Estimates from a network trained on simulations (not first-principles results).

- Bi2SiO5 [No. 36], neutral vacant O site (VO), O-rich: ML-r²SCAN ΔEf 3.9 eV